Surrogate-model predictions

{"compound": "P42/mnm SnO2(101) on P63mc ZnO(0001)B", "method": "surrogate r²SCAN+rVV10", "work of separation [J/m²]": 2.11}
{"compound": "TbTe(100) [Fm3̄m] deposited on Ag(111) [Fm3̄m]", "method": "surrogate r²SCAN+rVV10", "work of separation [J/m²]": 1.19}
{"compound": "Ta₂C(101̄0) [P3̄m1] deposited on BaAgSb(101̄2) [P6₃/mmc]", "method": "surrogate r²SCAN+rVV10", "remark": "this method failed a lab check: work of separation", "work of separation [J/m²]": 2.2}
{"compound": "SrZrO₃(010) [Pnma] deposited on ZnGa₂O₄(100) [Fd3̄m]", "method": "surrogate r²SCAN+rVV10", "work of separation [J/m²]": 2.02}